1. trigonal La2SiCl2 (P-3m1), (10-12) surface: an ML model of the study of adsorption in HSE06 (starting from r2SCAN+rVV10's structures) ΔE_ads(CO) at the HSE06 level -0.80 eV